# Predictions of a model fitted to DFT (not simulated directly)

When triclinic NiTe8H24C16N16O4 (space group P-1) is calculated with ML-r²SCAN+rVV10, the hole effective mass mh* is 2.65 m_0.
When monoclinic C16H20O2 (space group P2_1/c) is calculated with ML-r²SCAN+rVV10, the hole effective mass mh* is 6.9 m_0.
We ran ML-r²SCAN+rVV10 on monoclinic C8H40N4O16V4 (space group P2_1/c) and found that its hole effective mass mh* is 12.6 m_0.
We ran ML-r²SCAN+U on triclinic CoRhF6 (space group P-1) and found that its hole effective mass mh* is 5.3 m_0.